Surrogate-model predictions

| Formula | Case | Theory | Charge-conserving binding energy for Se_O(0) + Ta_Hf(-1) → Se_O–Ta_Hf(-1) [eV] |
|---|---|---|---|
| monoclinic HfO2 | substitutional Ta on the Hf sublattice beside a Se atom occupying an O site | estimated HSE06 | 0.7 |